Estimates for ideal, clean interfaces

{"formula": "cubic Ir(100)/orthorhombic BaZnF4(010) interface", "xc": "ML-estimated r2SCAN+rVV10", "remark": "this method failed a lab check: work of separation", "interfacial work of separation [J/m²]": 0.47}